Within ML-r2SCAN, a-Ti-La-O (cation ratio Ti:La = 51:49) (remark: a learned potential made the glass) is found to have a zero-frequency dielectric constant of 24.9. Within ML-r2SCAN+rVV10 and HSE06, C₆H₄Br₂As₂NiS (Pmma) is found to have a low-frequency dielectric constant of 4.80. Mn in the Co matrix (T = 850 K) was studied in ML-r2SCAN, where its GB segregation free energy equals -0.25 eV. Within ML-r2SCAN, a Ti₃Pt/ZrO₂ gate stack, interfacial oxygen 2 nm⁻² (remark: a learned potential made the glass) is found to have an unrelaxed work of separation of 4.32 J/m². Sr in Mo at 700 K was studied in ML-r2SCAN, where its GB segregation free energy equals -2.22 eV. BaZn₄As₂Rh₂(110) (Cmc2₁) was studied in ML-r2SCAN, where its work function equals 3.26 eV. Fm-3m RbI(100) on I23 Bi12GeO20(100) was studied in ML-r2SCAN+rVV10 with HSE06 band edges, where its valence band step from the substrate to the film equals 0.27 eV. The (001) surface of KNiAlH6 (Imma) (from the bulk band edges) was studied in ML-r2SCAN, where its E_vac − E_VBM equals 3.41 eV.